ML estimates for possibly hypothetical materials:

Crystal, Functional, Remark, Result
"film of cubic BaO(100) on tetragonal PrSF(001), coincidence cell 2", ML-r2SCAN+rVV10 with HSE06 band edges, 4f levels left out, Ev(BaO) - Ev(PrSF) 1.58 eV
P63/mmc MoSe2(0001) on I-4 Cu2ZnSnS4(100), ML-r2SCAN+rVV10 with HSE06 band edges, -, Ev(MoSe2) - Ev(Cu2ZnSnS4) 0.90 eV
film of trigonal CaMg2Sb2(0001) on cubic ZnSe(111)A, ML-r2SCAN+rVV10 with HSE06 band edges, -, Ev(CaMg2Sb2) - Ev(ZnSe) 1.13 eV
film of hexagonal InGaO3(11-20) on rhombohedral Bi2Te2Se(0001), ML-r2SCAN+rVV10 with HSE06 band edges, -, Ev(InGaO3) - Ev(Bi2Te2Se) -1.35 eV
film of cubic KHgF3(100) on orthorhombic BaAu2P4(011), ML-r2SCAN+rVV10 with HSE06 band edges, -, Ev(KHgF3) - Ev(BaAu2P4) -1.82 eV
film of orthorhombic PbCl2(100) on tetragonal BaTiO3(110), ML-r2SCAN+rVV10 with HSE06 band edges, -, Ev(PbCl2) - Ev(BaTiO3) -0.04 eV
"film of hexagonal GaS(0001) on orthorhombic ScAlN2(110) [wurtzite (10-10)], coincidence cell 2", ML-r2SCAN+rVV10 with HSE06 band edges, -, Ev(GaS) - Ev(ScAlN2) -0.81 eV
R-3m RbNdS2(10-14) on P-3m1 MgI2(0001), ML-r2SCAN+rVV10 with HSE06 band edges, 4f levels left out, Ev(RbNdS2) - Ev(MgI2) 1.65 eV
film of orthorhombic GeF2(101) on trigonal Si3N4(10-10), ML-r2SCAN+rVV10 with HSE06 band edges, -, Ev(GeF2) - Ev(Si3N4) -0.41 eV
film of orthorhombic CsS(011) on cubic GaP(100), ML-r2SCAN+rVV10 with HSE06 band edges, -, Ev(CsS) - Ev(GaP) -0.41 eV
film of orthorhombic TaVO5(100) on orthorhombic Bi2TeO6(110), ML-r2SCAN+rVV10 with HSE06 band edges, -, Ev(TaVO5) - Ev(Bi2TeO6) -0.63 eV
film of 4H SiC(11-20) on cubic RbBr(100), ML-r2SCAN+rVV10 with HSE06 band edges, -, Ev(SiC) - Ev(RbBr) 1.87 eV
film of cubic MgSe(100) on hexagonal CdSe(10-10), ML-r2SCAN+rVV10 with HSE06 band edges, -, Ev(MgSe) - Ev(CdSe) 0.00 eV
film of orthorhombic Sr2Ta2O7(010) on α-SrTa2O6(001), ML-r2SCAN+rVV10 with HSE06 band edges, -, Ev(Sr2Ta2O7) - Ev(SrTa2O6) -0.20 eV
Pnma CaTiO3(001) on P-3m1 La2O2Se(01-11), ML-r2SCAN+rVV10 with HSE06 band edges, -, Ev(CaTiO3) - Ev(La2O2Se) -2.08 eV
film of cubic InP(110) on cubic SrTiO3(100), ML-r2SCAN+rVV10 with HSE06 band edges, -, Ev(InP) - Ev(SrTiO3) 2.01 eV